Formula; Symmetry; Functional; Predicted band-gap energy [eV]
AgNbWO₆; P3̄1c, no. 163; ML-HSE06; 2.71
K₁₀V₃Ag₅As₂S₂₀; Cmm2, no. 35; ML-DD-r²SCANH with spin-orbit coupling; 2.89
NbFeMo₂Pb₄O₁₂; I4̄2m, no. 121; ML-HSE06; 1.42
Y₂ZrO₅; Cmcm, no. 63; ML-HSE06; 5.89